Machine-learning estimates, not calculations

Task: estimate the ML-estimated HSE06 result for the La_Al-Mn_Al pair in θ-Al2O3 (C2/m) (remark: shallow levels aren't counted).
Answer: 0/-1 thermodynamic level below the CBM 3.17 eV

Task: estimate the surrogate HSE06 result for a nearest-neighbor pair of a V_Zn vacancy and a vacant Ga site in InGaZnO4 (P2/m) (an ordered alloy) (remark: shallow levels aren't counted).
Answer: transition level below conduction band (-1/-2) 1.43 eV